compound & functional & remark & result \\
\hline
Hf(10$\bar{1}$0) contact to ML GaTe & ML-r2SCAN+rVV10 with HSE06 band edges & this method failed a lab check & n-type SBH 1.20 eV \\
amorphous Sb$_{33}$Se$_{49}$S$_{18}$ & ML-r2SCAN+rVV10 & a learned potential made the glass & formation energy -0.13 eV/atom \\